TlCo2PaO6 (Cmcm) / ML-r2SCAN+U / formation energy per atom -2.04 eV atom⁻¹
Ag5BiS4 (Immm) / ML-r2SCAN / formation energy per atom -0.14 eV atom⁻¹
NbTl3Ge2S2Cl9 (P-1) / ML-r2SCAN+rVV10 / formation energy per atom -1.12 eV atom⁻¹
C6H8I4N4Pb (C2/c) / ML-r2SCAN+rVV10 / formation energy per atom -0.19 eV atom⁻¹
Na3Li3ZnCl8 (R-3m) / ML-r2SCAN / formation energy per atom -1.93 eV atom⁻¹
CrRu4Ga3 (I4/mmm) / ML-r2SCAN / formation energy per atom -0.30 eV atom⁻¹
GaTeCl (Pnnm) / ML-r2SCAN / formation energy per atom -0.87 eV atom⁻¹
Sc2AgSi2 (P3m1) / ML-r2SCAN / formation energy per atom -0.61 eV atom⁻¹
Zr26Pd27Sn27 (F-43m) / ML-r2SCAN / formation energy per atom -0.80 eV atom⁻¹
ZnMnO3 (C2/m) / ML-r2SCAN+U / formation energy per atom -1.78 eV atom⁻¹
CaAg2Ge2 (P4/nmm) / ML-r2SCAN / formation energy per atom -0.24 eV atom⁻¹
ScAgSb2 (P4/nmm) / ML-r2SCAN / formation energy per atom -0.48 eV atom⁻¹